Machine-learning estimates for known or invented materials.

With ML-r2SCAN+U, we obtain for cubic MnAl(BF4)F2 [I213] a predicted band gap of 4.77 eV.

With ML-r²SCAN, we obtain for orthorhombic Ca3Ho2Ti6B4Ir5 [Cmcm] (remark: 4f levels left out) a predicted band gap of 0.00 eV.

Calculations on TiNi2IrPbO7 [P4/m] with ML-r2SCAN+U yield a predicted band gap of 0.05 eV.

Calculations on monoclinic copper antimony diselenide (CuSbSe2) [Cm] with ML-r2SCAN+rVV10 yield a predicted band gap of 0.21 eV.

With ML-r²SCAN, we obtain for rhombohedral Ba4GeSi [R-3m] a predicted band gap of 0.00 eV.

With ML-r²SCAN, we obtain for trigonal Na8La2PH8Cl3 [P-3m1] a predicted band gap of 1.83 eV.

With ML-r²SCAN, we obtain for triclinic C11H9N3 [P-1] a predicted band gap of 2.54 eV.

Calculations on orthorhombic nickel tantalum oxide (Ni3Ta2O8) [Cmce] with ML-r2SCAN+U+rVV10 yield a predicted band gap of 3.69 eV.